A fitted model's guesses for known or invented materials (not calculations):

(001)-oriented tetragonal K3Sc16Ni2O23 surface in P-4 by ML-DFT-r2SCAN -> work function Φ 2.14 eV
ML PtS2 in contact with TaC(100) by ML-r2SCAN+rVV10 -> energy per unit area to separate the interface into unrelaxed slabs 1.27 J/m²
monoclinic Sc6BiSe3 in P21/m by ML-DFT-r2SCAN -> compression modulus 70 GPa
ScAs on ZnO(0001) by ML-r2SCAN with HSE06 band edges (remark: this method failed a lab check) -> barrier height ΦBn -0.71 eV
ML GaTe in contact with CoSi2(111) by ML-r2SCAN+rVV10 with HSE06 band edges (remark: this method failed a lab check) -> barrier height ΦBn 1.27 eV
ordered inverse spinel Zn2SnO4 in P4122, point defect Br_O, in the growth regime where the defect forms most readily by ML-r2SCAN with HSE06 band edges (remark: further charges may be stable) -> energy of defect formation with the Fermi level at the gap centre 0.57 eV
(0001)-oriented hexagonal MoFe6Ge6 surface in P6/mmm by an ML model of the study of adsorption in HSE06+D4 (starting from r2SCAN's structures) -> HSE06+D4 adsorption energy of oxygen 0.10 eV
hexagonal FrNbO2 in P63/mmc, paired Fr-on-Nb and Nb-on-Fr antisites, charge: 0 by ML-DFT-r2SCAN -> energy required to interchange two atoms on nearby lattice sites 7.38 eV